Surrogate-model predictions

The Fe_Sn-Sc_Sn pair in rutile SnO2 was studied in estimated HSE06, where its stabilization energy of the pair in Fe_Sn(0) + Sc_Sn(-1) → Fe_Sn–Sc_Sn(-1) equals 0.16 eV.

Within ML-estimated HSE06, one Ni atom in an interstitial position and C on the As sublattice side by side in zinc-blende GaAs (space group F-43m) is found to have a binding energy (Fermi level at the conduction band's bottom) of 0.24 eV.

A nearest-neighbor pair of a V_Si vacancy and substitutional Sn on the Si sublattice in β-Si3N4 was studied in ML-predicted HSE06 (remark: shallow levels aren't counted), where its -2/-3 thermodynamic level (from VBM) equals 3.24 eV.

Within ML-predicted r2SCAN, Sn atom at an interstitial site with charge +4 in bixbyite Sc2O3 is found to have a migration barrier of 2.14 eV.